Rough figures, taken from calculations and perturbed at random.

What does approximate r2SCAN+rVV10 give for the work of separation of P6$_{3}$mc AlN(10$\bar{1}$0) with a Fm$\bar{3}$m LaP(100) overlayer? about 1.22 J/m².
Modelling a pair made of the vacancy and a substitutional C impurity in germanium with approximate DFT-HSE06, one finds that the transition level below conduction band (-1/-2) is about -0.1 eV.
[approximate DFT-HSE06] The transition level above valence band (+3/+1) for a pair made of a Li interstitial defect and a substitutional S impurity at the O site in beta-gallium oxide is 1.02 eV.
For the work of separation for R$\bar{3}$m CuAlO$_{2}$(01$\bar{1}$2) with a R$\bar{3}$m Pt$_{2}$Te$_{3}$(0001) overlayer (remark: this method failed a lab check: work of separation), the approximate r2SCAN+rVV10 value is about 0.4 J/m².
Approximate DFT-r2SCAN predicts the upper bound on the migration barrier (in all three dimensions) for Cl migration by the interstitial mechanism in ZrO2 (P21/c, monoclinic, charge -1) (remark: The r2SCAN search in 240 sites also met a path whose top is at only about 1.1 eV) to be about 3.4 eV.
This section concerns Na migration by the vacancy mechanism in ZnO (P63mc, wurtzite, on Zn's site, paired with a vacancy of Zn, charge -3) (remark: The guest and the vacancy have formal charges of one sign, so they may repel, and be kept together only by the definition), whose top of the highest hop in which the guest moves in approximate DFT-HSE06 is 0.85 eV.
Approximate HSE06 with spin–orbit coupling | the InAlP (In fraction 0.375)/Al$_{0.9375}$Ga$_{0.0625}$As$_{0.625}$P$_{0.375}$ interface, strained to In$_{0.125}$Ga$_{0.875}$P (001) | electron barrier from the first layer into the second | about -0.1 eV
This section concerns C_Ge or C_Si at the Si$_{0.5}$Ge$_{0.5}$/Si(001) interface (1.69×10¹⁴ per cm²) (remark: the alloy is an ordered stand-in), whose shift of the band offsets (Si0.5Ge0.5 less Si) in approximate DFT-r2SCAN is about 0.0 eV.
Density functional theory with approximate DFT-r2SCAN puts the segregation energy at the deepest site for Tc in Ta at 600 K at about 0.03 eV.
The table lists the approximate r2SCAN+rVV10 with HSE06 band edges hole barrier for C2/m Nb$_{6}$C$_{5}$(021) on Pm$\bar{3}$m PbTiO$_{3}$(100) (remark: this method failed a lab check: a barrier's change between two metals on one substrate) as about 2.55 eV.
Entry for CdBr2 on MoSi2N4: approximate r2SCAN+rVV10 with HSE06 band edges electron barrier from the lower sheet into the upper = about -0.36 eV.
For reference, the approximate DFT-HSE06 energy relative to the main interface site (in place of Si, in the interior of Si) for In in place of Ge or Si at the interface of Si0.5Ge0.5 on Si(111) (1.95×10¹⁴ per cm²) (remark: the alloy is an ordered stand-in) is about 0.3 eV.
The segregation energy (from the interior of Si) that approximate DFT-r2SCAN assigns to Sn_Ge or Sn_Si at the Si$_{0.75}$Ge$_{0.25}$/Si(110) interface (0.6×10¹⁴ per cm²) (remark: the alloy is an ordered stand-in) is about 0.0 eV.
Within approximate PBE0, the binding energy (positive if they attract) (F_O(+1) + Ti_Hf(-2) → F_O–Ti_Hf(-1)) for a pair made of a substitutional Ti impurity at the Hf site and a substitutional F impurity at the O site in hafnium oxide (Pca2$_{1}$) comes to about 0.9 eV.
The approximate DFT-r2SCAN data give the energy relative to the main interface site (in place of Ge, in the second atomic layer of Si0.5Ge0.5) for Sb_Ge or Sb_Si at the Si$_{0.5}$Ge$_{0.5}$/Si(110) interface (1.19×10¹⁴ per cm²) (remark: the alloy is an ordered stand-in) as 0.0 eV.
The migration barrier (along [0 1 0]) obtained with approximate DFT-r2SCAN for $\mathrm{Sb_{i}}$ diffusion in β-gallium oxide (charge state +3) is 0.56 eV.
With exchange and correlation described by approximate r2SCAN (VASP, on a learned potential's structure, coarse mesh), the segregation energy per defect for a Σ27(115) CSL boundary in copper with interstitial S in void 1 and S substituted for the loosely packed Cu atom in the 2-fold cell is about -0.6 eV.
For the valence offset (film less substrate) for F-43m SiGe(110) on Pnma Sb2S3(100), the approximate r2SCAN+rVV10 with HSE06 band edges value is about 1.1 eV.
